All results below come from a machine-learned surrogate that estimates what the named method would give; none is a calculation or measurement. Some random noise has been added.

Note that the ML-r2SCAN relaxed separation work (lower of the values for leaving the impurity on the film or on the substrate) for the Cu(111)/HfSiO4(101) (zircon structure) interface after the addition of 0.38 ML of C (remark: not checked against measurements) is about 0.24 J m-2.
ML-r2SCAN film-substrate work of separation (including relaxation, with the impurity remaining on the surface where it is more stable) for Ir(111) in contact with ZnGa2O4(001) (spinel structure) across an interface containing N at a dose of 6.5e14 cm^-2 (remark: not checked against measurements): 0.2 J m-2.
With exchange and correlation described by ML-r2SCAN+rVV10, the relaxed work of separation (cost per unit area of detaching the film, with the impurity on the more favourable face) for the TiN(001)/LaAlO3(11-20) (rhombohedral perovskite structure) boundary decorated with Cl at an areal density of 7.4 nm^-2 (remark: this method failed a lab check: a work of adhesion's change between two substrates) is 0.5 J m-2.
The ML-r2SCAN+rVV10 data give the film-substrate work of separation (including relaxation, with the impurity remaining on the surface where it is more stable) for the Ni(001)/LiTaO3(11-20) (lithium niobate structure) interface with Cl at a dose of 8.6e14 cm^-2 (remark: this method failed a lab check: a work of adhesion's change between two substrates) as 0.2 J m-2.
Note that the ML-r2SCAN+rVV10 relaxed work of separation for the interface between Ag(001) and ZrO2(101) (tetragonal zirconia structure) containing an amount of Cl equivalent to 1.20 ML (remark: this method failed a lab check: a work of adhesion's change between two substrates) is 0.5 J m-2.
Estimated relaxed separation work (lower of the values for leaving the impurity on the film or on the substrate) for a layer of Ni(111) on a substrate of N-terminated TaN(11-21) (ε-TaN structure) with an amount of O equivalent to 1/4 ML sandwiched between them (remark: this method has passed no lab check, and failed one on pairs that react) (ML-r2SCAN+rVV10): about 1.7 J m-2.
The ML-r2SCAN value of the separation energy per unit area (after relaxation, impurity kept on the side that minimizes the energy) for the Pd(001)/MgO(110) (rock salt structure) interface with 4.0 atoms of H per square nanometre (remark: not checked against measurements) is 1.4 J m-2.
System: an overlayer of Au(001) on LiTaO3(10-10) (lithium niobate structure) with Cr at 0.41 monolayer coverage at the buried interface (remark: not checked against measurements); functional: ML-r2SCAN; relaxed separation work (lower of the values for leaving the impurity on the film or on the substrate): 0.76 J m-2.
